Throughout this document, values are a machine-learned model's estimates of what the named functional would produce, not calculations or measurements. Some random noise has been added.

For the defect binding energy (pair and separate parts all uncharged, positive means bound) for a complex of Na on a host lattice site and Ta at an interstitial site at nearest-neighbour separation in germanium, the ML-estimated HSE06 value is 2.5 eV.
For a vacancy whose nearest neighbours include one Zn in silicon after capturing an interstitial Ni atom, we find the ML-estimated HSE06 interstitial detachment energy (cost of moving the added interstitial far from the cluster, all species neutral) to be 2.9 eV.
Here the total vacancy-dopant binding energy for the BeAsV cluster in Ge (remark: all defects neutral) is given by ML-estimated HSE06 as 2.6 eV.
Estimated stepwise interstitial binding energy for Si (Fd-3m) containing interstitial Cr attached to the vacancy-centred In3V cluster (remark: all defects neutral) (ML-estimated HSE06): 1.4 eV.
The complex binding energy (sum of the two neutral formation energies minus that of the neutral pair) obtained with ML-estimated HSE06 for an interstitial Cl atom paired with substitutional Mn on the Si site at nearest-neighbour distance in silicon is 0.3 eV.
